Approximate values: calculated results with some random noise added.

Estimated metastable Ec − ε(5+/4+) for the Si_Hf-C_O associate in monoclinic HfO2 (approximate hybrid DFT (HSE06)): about 4.37 eV.
In the approximate hybrid DFT (HSE06) description of Ga on Al's site next to Hf on Al's site in alpha-Al2O3 (R-3c), the metastable Ec − ε(0/−) is about 2.05 eV.
The approximate hybrid DFT (HSE06) result for the metastable Ec − ε(0/−) of interstitial Li in monoclinic HfO2 (P21/c) (remark: some electrons of Li_i(-1) may be the host's own) is about 0.85 eV.
When N on O's site next to N on O's site in ZrSiO4 (I41/amd) (remark: the host may rearrange around N_O–N_O(+3)) is treated with approximate hybrid DFT (HSE06), the metastable Ec − ε(3+/2+) is 3.8 eV.
Approximate hybrid DFT (HSE06) puts the metastable Ec − ε(−/2−) for the C_O-C_O associate in m-O2Zr (remark: a level of C_O–C_O may be missing) at 1.47 eV.
What does approximate hybrid DFT (HSE06) give for the metastable Ec − ε(0/−) of Ge on Al's site next to Y on Al's site in alpha-Al2O3 (R-3c)? about 3.1 eV.
As for the O_i-P_Ge associate in zinc-blende Si0.5Ge0.5 (alloy in an ordered configuration), the metastable Ec − ε(0/−) with approximate hybrid DFT (HSE06) comes out at about -0.2 eV.
This section concerns the Nb_Hf-F_O associate in baddeleyite-type HfO2, whose metastable Ec − ε(0/−) in approximate hybrid DFT (HSE06) is about 0.1 eV.
If you need the metastable Ec − ε(3+/2+) for the W_Hf-C_O associate in ordered Hf0.5Zr0.5O2 (Pc, no. 7, alloy in an ordered configuration), approximate hybrid DFT (HSE06) gives about 3.25 eV.
We consider the H_i-H_i associate in alpha-quartz O2Si (remark: the host may rearrange around H_i–H_i(-2)), for which the approximate hybrid DFT (HSE06) metastable Ec − ε(−/2−) is 1.86 eV.
Applied to the Si_Zr-N_O associate in baddeleyite (O2Zr), approximate hybrid DFT (HSE06) gives the metastable Ec − ε(0/−) as 3.11 eV.
Our approximate hybrid DFT (HSE06) estimate of the metastable Ec − ε(4+/3+) for C on O's site next to N on O's site in α-Al2O3 (R-3c) (remark: the host may rearrange around C_O–N_O(+3)) is 7.67 eV.
Note on the Mg_Hf-C_O associate in ordered Hf0.5Zr0.5O2 (Pc, no. 7, alloy in an ordered configuration) (remark: the host may rearrange around C_O–Mg_Hf(+4); C_O–Mg_Hf(+4) may not be converged): metastable Ec − ε(4+/3+) with approximate hybrid DFT (HSE06) is about 2.3 eV.
With approximate hybrid DFT (HSE06), the metastable Ec − ε(0/−) for Lu on Hf's site next to N on O's site in monoclinic HfO2 (P21/c) is about 4.06 eV.
For the V_Ga-C_N associate in wurtzite GaN (P63mc, no. 186) (remark: C_N–v_Ga(+2) can rearrange into a lower defect; C_N–v_Ga can rearrange into a lower defect), approximate hybrid DFT (HSE06) gives the metastable Ec − ε(2+/+) as 1.4 eV.
For the point defect B_Be in wurtzite BeO, approximate hybrid DFT (HSE06) gives the metastable Ec − ε(2−/3−) as 1.70 eV.
